Surrogate-model predictions

{"compound": "I4/mmm WSi2(001) on Aea2 Si2CN4(100)", "method": "estimated r2SCAN+rVV10", "remark": "this method failed a lab check: work of separation", "work of separation [J/m²]": 1.88}